* Li2TiW2TeO12 [C2/m]: ML-HSE06 hybrid DFT volume 11.2 Å³/atom
* ZnGaSiPd2 [P1]: ML-r2SCAN meta-GGA elastic constant (C44) 48.5 GPa